Surrogate-model predictions

* monoclinic HfO2, first-neighbour pair formed by the N-on-O substitution and the N-on-O substitution: ML-HSE06 binding energy for N_O(+2) + N_O(+2) → N_O–N_O(+4) 2.91 eV
* wurtzite GaN, one N atom in an interstitial position with an interstitial F atom as its nearest neighbour: estimated HSE06 binding energy when E_F lies at mid-gap 1.08 eV